Q: What does ML-DFT (r2SCAN) give for C$_{18}$H$_{12}$O$_{14}$Y$_2$ [#2]?
A: The hole mass is 11.3 m_e.

Task: estimate the ML-r2SCAN+rVV10 result for Cs$_6$CaI$_8$ [#148].
Answer: hole mass 7.6 m_e

Q: What does ML-r2SCAN+rVV10 give for K16TiSi7Se8S16 [Cm]?
A: The hole mass is 6.5 m_e.

Task: estimate the ML-DFT (r2SCAN) result for SrGa$_2$S$_3$O [#14].
Answer: hole mass 2.00 m_e

Q: What does ML-r2SCAN+U give for CaMn$_2$V$_4$ZnO$_{14}$ [#2]?
A: The hole mass is 11.5 m_e.

Task: estimate the ML-DFT (r2SCAN) result for Sc$_4$Al$_5$V$_5$O$_{24}$ [#14].
Answer: hole mass 13.3 m_e

Q: What does ML-r2SCAN+U give for Ba$_4$CrSn$_3$Mo$_3$O$_{21}$ [#11]?
A: The hole mass is 13.1 m_e.

Q: What does ML-DFT (r2SCAN) give for LiSrMgGaS$_4$ [#82]?
A: The hole mass is 1.11 m_e.

Task: estimate the ML-DFT (r2SCAN) result for K2EuWO4(PO4) [Ibca].
Answer: hole mass 18.9 m_e

Q: What does ML-DFT (r2SCAN) give for Cs$_3$As$_6$N$_{11}$ [#213]?
A: The hole mass is 4.7 m_e.

Task: estimate the ML-DFT (r2SCAN) result for Rb$_3$Bi(AsO$_4$)$_2$ [#164].
Answer: hole mass 2.31 m_e

Q: What does ML-r2SCAN+rVV10 give for FrRb$_2$Ba$_3$Ag$_3$Br$_{12}$ [#11]?
A: The hole mass is 2.87 m_e.

Task: estimate the ML-DFT (r2SCAN) result for Ca4Al3Ge4BiO24 [P-1].
Answer: hole mass 5.9 m_e

Q: What does ML-r2SCAN+U give for MnZn$_2$NiO$_5$ [#1]?
A: The hole mass is 3.02 m_e.

Task: estimate the ML-r2SCAN+rVV10 result for Sr$_3$SnSe$_4$ [#25].
Answer: hole mass 0.274 m_e

Task: estimate the ML-DFT (r2SCAN) result for HfOSe [#198].
Answer: hole mass 0.88 m_e

Q: What does ML-r2SCAN+rVV10 give for H$_{14}$C$_9$BrN$_4$Cl [#8]?
A: The hole mass is 6.5 m_e.

Task: estimate the ML-r2SCAN+rVV10 result for Nb$_3$TeIBr$_6$ [#156].
Answer: hole mass 7.5 m_e

Task: estimate the ML-DFT (r2SCAN) result for BiTiSbO$_6$ [#163].
Answer: hole mass 0.59 m_e

Q: What does ML-r2SCAN+rVV10 give for C8H24Se7Ta [C2/m]?
A: The hole mass is 7.3 m_e.

Task: estimate the ML-r2SCAN+U result for MgCoSi2O6 [C2/c].
Answer: hole mass 15.6 m_e

Task: estimate the ML-DFT (r2SCAN) result for La$_3$PuO$_8$ [#4].
Answer: hole mass 4.9 m_e

Task: estimate the ML-DFT (r2SCAN) result for Cu$_3$TeS$_3$F [#160].
Answer: hole mass 0.98 m_e

Q: What does ML-r2SCAN+U give for CoSnF$_4$ [#2]?
A: The hole mass is 4.0 m_e.

Q: What does ML-DFT (r2SCAN) give for BaCr$_2$SbO$_{10}$ [#2]?
A: The hole mass is 15.3 m_e.

Q: What does ML-r2SCAN+rVV10 give for C10H10O5Pb [P-3m1]?
A: The hole mass is 3.6 m_e.

Q: What does ML-DFT (r2SCAN) give for Na$_2$LaTcN$_4$ [#31]?
A: The hole mass is 3.9 m_e.

Q: What does ML-DFT (r2SCAN) give for La$_2$WO$_4$(TeO$_3$)$_2$ [#15]?
A: The hole mass is 3.9 m_e.

Task: estimate the ML-DFT (r2SCAN) result for Mn$_2$AlCr$_3$Se$_8$ [#166].
Answer: hole mass 1.43 m_e

Q: What does ML-r2SCAN+rVV10 give for LiAgH$_{10}$Br$_{12}$ [#19]?
A: The hole mass is 6.1 m_e.

Q: What does ML-r2SCAN+rVV10 give for K5Rb3Na2Ta2Po10 [I-42m]?
A: The hole mass is 1.36 m_e.

Q: What does ML-DFT (r2SCAN) give for LSO [#56]?
A: The hole mass is 3.2 m_e.